| crystal | space group | case | theory | remark | result |
|---|---|---|---|---|---|
| Mo(Nb) alloy at 550 K | - | - | ML-r2SCAN | - | free energy of segregation to grain boundaries -0.14 eV |
| amorphous Fe87Zr13 oxynitride with 50% N | - | - | ML-r2SCAN | a learned potential made the glass | static dielectric constant 19.4 |
| tetragonal BaGe$_{2}$P$_{2}$ | P4$_{2}$mc | hydrogen interstitial ($\mathrm{H_{i}}$), in the growth that favours it most | ML-r2SCAN with HSE06 band edges | further charges may be stable | formation energy with Fermi level in mid gap 1.34 eV |
| C14H12ClNO3 | P-1 | at 300 K | ML-r2SCAN+rVV10 | - | isotopically pure lattice thermal conductivity 1.58 W/(m K) |